Estimated by a model fitted to DFT

[ML-predicted HSE06] fluorite CaF2, +1 state of interstitial I atoms: kinetic barrier to long-range diffusion = 1.2 eV
[surrogate r2SCAN] InP (space group F-43m), Cl_P + V_P complex with charge -1, zinc-blende: migration barrier = 2.28 eV
[ML-r2SCAN] silicon, Fe(Si) diffusing via V(Si), q = 0: migration energy = 1.37 eV
[ML-HSE06] GaSb (space group F-43m), Nb(i) [0], zinc-blende: long-range migration barrier = 1.4 eV
[estimated r2SCAN] ZnTe, interstitial Zr in the +2 charge state, zinc-blende: migration barrier = 1.45 eV
[ML-predicted r2SCAN] C (space group Fd-3m), Cr migration by the interstitial mechanism, diamond-cubic, charge +1: rate-limiting migration barrier = 1.96 eV
[estimated r2SCAN] BeO (space group P63mc), La(i) in the +3 charge state, wurtzite: hopping barrier for long-range diffusion = 2.59 eV
[ML-predicted r2SCAN] rock-salt TaC, Sr_C–V_C complex: energy barrier for diffusion (excluding formation) = 3.96 eV